ML-r²SCAN predicts that YbCdSn in P-62m has a plasma frequency of 1.3 eV. ML-r²SCAN predicts that Sc9P9PdRh2 in Pnma has a plasma frequency of 1.9 eV. ML-r²SCAN predicts that InCo$_{4}$Hf in F$\bar{4}$3m has a plasma frequency of 3.3 eV. ML-r2SCAN+rVV10 predicts that Sc$_{3}$Sr$_{3}$Rb$_{2}$Te$_{18}$ in Fm$\bar{3}$m has a plasma frequency of 2.9 eV. ML-r²SCAN predicts that Bi$_{4}$Cu$_{5}$Co$_{15}$ in Cmmm has a plasma frequency of 3.7 eV. ML-r²SCAN predicts that Zn$_{4}$LaSr in Pmmm has a plasma frequency of 4.0 eV. ML-r²SCAN predicts that Zr2Si2Sn5Ge2Bi5 in Immm has a plasma frequency of 4.0 eV. ML-r²SCAN gives Ba$_{8}$Ga$_{3}$Ag$_{3}$Ge$_{9}$Pd in R3 a plasma frequency of 1.7 eV. ML-r²SCAN predicts that Sc3HgPt12 in P4/mmm, tetragonal has a plasma frequency of 4.3 eV. ML-r²SCAN gives Pd$_{3}$Rh$_{3}$Ti$_{2}$ in Pmmm a plasma frequency of 4.6 eV. ML-r²SCAN gives IrLu$_{2}$B$_{2}$ in P4/mbm a plasma frequency of 4.1 eV. ML-r2SCAN, from the Fermi surface gives Sn$_{3}$Ba$_{9}$Sb$_{2}$S$_{3}$O$_{8}$ in P2/m a direction-averaged plasma frequency of 1.3 eV. ML-r²SCAN gives UTa6C3Se6 in C2/m, monoclinic a plasma frequency of 2.2 eV. ML-r²SCAN predicts that Cr2CoNi6 in Fmmm has a plasma frequency of 3.2 eV. ML-r2SCAN+rVV10 gives ZnBaF in C2/m a plasma frequency of 2.7 eV. ML-r²SCAN predicts that Cd$_{6}$V$_{3}$Cr in R3 has a plasma frequency of 2.3 eV. ML-r²SCAN predicts that Ni$_{4}$Cr$_{5}$P$_{4}$ in P$\bar{3}$m1 has a plasma frequency of 1.6 eV. ML-r²SCAN gives Zn$_{9}$Co$_{2}$Ca$_{3}$ in Immm a plasma frequency of 3.2 eV. ML-r²SCAN predicts that GaBiZr$_{6}$ in Pm$\bar{3}$ has a plasma frequency of 3.6 eV. ML-r²SCAN predicts that ZrPt$_{3}$ in P4/mbm has a plasma frequency of 2.2 eV. ML-r²SCAN predicts that Fe$_{32}$AlSc$_{4}$Ba in F222 has a plasma frequency of 2.8 eV. ML-r²SCAN predicts that ordered Nb$_{3}$Si$_{1.5}$Sn$_{0.5}$Rh$_{2}$ in Cmc2$_{1}$ has a plasma frequency of 2.3 eV. ML-r²SCAN gives TbY7Mg4Al12P16 in P-4m2 a plasma frequency of 3.3 eV. ML-r²SCAN gives BiV3Se6 in P6322 a plasma frequency of 0.8 eV. ML-r²SCAN gives Ni$_{4}$In$_{4}$Al$_{3}$La$_{3}$Ge$_{2}$ in P4/mmm a plasma frequency of 3.6 eV. ML-r2SCAN+rVV10, from the Fermi surface gives ordered Ba$_{0.5}$Sr$_{0.5}$In$_{0.5}$Ga$_{0.5}$ in Amm2 a direction-averaged plasma frequency of 2.5 eV. ML-r2SCAN, from the Fermi surface predicts that Sn$_{2}$Fe$_{4}$B in I4/mcm has a direction-averaged plasma frequency of 3.1 eV. ML-r²SCAN predicts that ZnIn2FeCu8Ag in P4/nmm has a plasma frequency of 5.6 eV. ML-r²SCAN predicts that TaY$_{4}$Sb$_{5}$ in I4 has a plasma frequency of 2.7 eV. ML-r²SCAN predicts that Ir$_{3}$Cu$_{4}$Zn$_{10}$ in I4mm has a plasma frequency of 4.7 eV. ML-r²SCAN predicts that AlMg$_{4}$Ba in Cmmm has a plasma frequency of 3.9 eV. ML-r²SCAN gives CrCa$_{2}$N$_{2}$ in C2/m a plasma frequency of 1.1 eV.